Estimates for ideal, clean interfaces

compound & theory & work per unit area to separate the interface into two free surfaces [J/m²] \\
\hline
Pt2Si(101) [I4/mmm]/TbAs(100) [Fm-3m] junction & ML-estimated r2SCAN+rVV10 & 1.75 \\